Estimates for ideal, clean interfaces

formula; method; remark; result
hexagonal Si3N4(11-20) with an In(101) overlayer; estimated r2SCAN+rVV10; this method failed a lab check: work of separation; separation work 2.02 J/m²
SnO2(101)/Pd(111) interface; estimated r2SCAN+rVV10; this method failed a lab check: a work of adhesion's change between two substrates; ideal work of separation (W_sep) 1.75 J/m²
hexagonal MoS2(0001) with a Te2O5(001) overlayer; estimated r2SCAN+rVV10; -; separation work 0.23 J/m²
CaSnF6(11-20) with a Mo2GaC(0001) overlayer; estimated r2SCAN+rVV10; this method failed a lab check: work of separation; separation work 1.93 J/m²
FeNi3(110) with a NbRh3(100) overlayer; estimated r2SCAN+rVV10; -; separation work 4.72 J/m²
polar orthorhombic ZrO2(100) with a SmRh(100) overlayer; estimated r2SCAN+rVV10; this method failed a lab check: work of separation; separation work 2.32 J/m²
HfB2(11-20) with an Ir(110) overlayer; estimated r2SCAN+rVV10; -; separation work 4.99 J/m²
CuRhO2(01-12) with a HfB2(10-11) overlayer; estimated r2SCAN+rVV10; this method failed a lab check: work of separation; separation work 3.09 J/m²
Pnnm CuSe2(101) on P63/mmc Zr(10-10); estimated r2SCAN+rVV10; -; separation work 4.26 J/m²
VB2(10-11) with a Pd(110) overlayer; estimated r2SCAN+rVV10; -; separation work 3.73 J/m²
I41/amd LuVO4(100) on I4/mmm Ba2ZnN2(101); estimated r2SCAN+rVV10; -; separation work 0.57 J/m²
Al-terminated Ta2AlC(0001)/Tl(0001) interface; estimated r2SCAN+rVV10; this method has passed no lab check, and failed one on pairs that react; ideal work of separation (W_sep) 1.48 J/m²
NiB(111) with a PtIn2(111) overlayer; estimated r2SCAN+rVV10; -; separation work 1.87 J/m²
P-31m Ta2N(11-2-1) on P63/mmc Hf(0001); estimated r2SCAN+rVV10; -; separation work 4.9 J/m²
Cu15Si4(100) with a Mo3Ga(100) overlayer; estimated r2SCAN+rVV10; -; separation work 4.26 J/m²
ZrPtGe(101) with a ZrRh3(100) overlayer; estimated r2SCAN+rVV10; -; separation work 4.35 J/m²
MnAs(10-11) with a Zr(10-11) overlayer; estimated r2SCAN+rVV10; -; separation work 3.54 J/m²
Cu2ZnGeS4(110) with a La2Hf2O7(110) overlayer; estimated r2SCAN+rVV10; -; separation work 0.55 J/m²
SiSe2(010) with an Au(111) overlayer; estimated r2SCAN+rVV10; this method failed a lab check: work of separation; separation work 0.41 J/m²
Sn(100) on Ti-ended Ti2SnC(0001) (211 MAX structure); estimated r2SCAN+rVV10; this method has passed no lab check, and failed one on pairs that react; ideal work of separation (W_sep) 3.44 J/m²
TaS2(0001) with a PtIn2(111) overlayer; estimated r2SCAN+rVV10; -; separation work 1.01 J/m²
SrPd2(100) with a Na(110) overlayer; estimated r2SCAN+rVV10; -; separation work 1.18 J/m²
MgAg(110) with a FePt(101) overlayer; estimated r2SCAN+rVV10; -; separation work 3.09 J/m²
BaAu2O4(110) with a Ta4AlC3(0001) overlayer; estimated r2SCAN+rVV10; this method failed a lab check: work of separation; separation work 4.41 J/m²
HfTe2(0001) with a CrO2(110) overlayer; estimated r2SCAN+rVV10; -; separation work 0.7 J/m²
PbO(001)/Co(0001) interface; estimated r2SCAN+rVV10; this method failed a lab check: a work of adhesion's change between two substrates; ideal work of separation (W_sep) 1.04 J/m²
RbTbS2(10-11) with a PrSF(001) overlayer; estimated r2SCAN+rVV10; -; separation work 0.41 J/m²
Ni3Se2(10-11) with a ScPt3(100) overlayer; estimated r2SCAN+rVV10; -; separation work 2.17 J/m²
MnAs(10-10) with a Ni2Ge(100) overlayer; estimated r2SCAN+rVV10; -; separation work 1.9 J/m²
BaMoO4(101) with a RuB2(001) overlayer; estimated r2SCAN+rVV10; this method failed a lab check: work of separation; separation work 1.25 J/m²
Bi2Te3(0001) with a WSi2(110) overlayer; estimated r2SCAN+rVV10; this method failed a lab check: work of separation; separation work 1.48 J/m²
Pm-3n V3Si(111) on P63/mmc Ta2GaC(0001); estimated r2SCAN+rVV10; -; separation work 4.51 J/m²